Values estimated by a neural network:

With ML-r²SCAN+rVV10 shifted to the HSE06 gap, we obtain for LiAgGa₂Te₄ [I-4] a refractive index for 589 nm light polarised normal to the c axis of 3.29.

Calculations on B9H27Ge4 [R-3] with ML-r²SCAN+rVV10 shifted to the HSE06 gap yield a refractive index for 589 nm light polarised normal to the c axis of 1.77.

Calculations on CsKU₂O₇ [P4/mmm] with ML-r²SCAN shifted to the HSE06 gap yield a refractive index for 589 nm light polarised normal to the c axis of 2.03.

With ML-r²SCAN+rVV10 shifted to the HSE06 gap, we obtain for Sr₂SbI [R-3m] a refractive index for 589 nm light polarised normal to the c axis of 2.91.

Calculations on Ra₂PoTiO₆ [I4/mmm] with ML-r²SCAN+U shifted to the HSE06 gap yield a refractive index for 589 nm light polarised normal to the c axis of 2.46.

Calculations on Fr₂NaRh₃F₁₂ [R-3m] with ML-r²SCAN shifted to the HSE06 gap yield a refractive index for 589 nm light polarised normal to the c axis of 1.77.

With ML-r²SCAN shifted to the HSE06 gap, we obtain for Fr2NaAlF6 [R-3m] a refractive index for 589 nm light polarised normal to the c axis of 1.52.

With ML-r²SCAN shifted to the HSE06 gap, we obtain for LuYCO [P6₃mc] a refractive index for 589 nm light polarised normal to the c axis of 3.49.

With ML-r²SCAN+rVV10 shifted to the HSE06 gap, we obtain for RbYSnBr₆ [P312] a refractive index for 589 nm light polarised normal to the c axis of 1.99.

With ML-r²SCAN shifted to the HSE06 gap, we obtain for CsMnH₃ [P6₃/mmc] a refractive index for 589 nm light polarised normal to the c axis of 1.94.

Calculations on BiFeSe₃ [R-3] with ML-r²SCAN+U shifted to the HSE06 gap yield a refractive index for 589 nm light polarised normal to the c axis of 4.46.

With ML-r²SCAN shifted to the HSE06 gap, we obtain for K₈USe₆ [R-3] a refractive index for 589 nm light polarised normal to the c axis of 1.98.

With ML-r²SCAN shifted to the HSE06 gap, we obtain for AgSrYF₆ [P-31c] a refractive index for 589 nm light polarised normal to the c axis of 1.49.

Calculations on Cd₃SeO₆ [R-3] with ML-r²SCAN shifted to the HSE06 gap yield a refractive index for 589 nm light polarised normal to the c axis of 2.09.

With ML-r²SCAN shifted to the HSE06 gap, we obtain for K₂Tm₂Mg₃ZrO₉ [R-3m] a refractive index for 589 nm light polarised normal to the c axis of 1.82.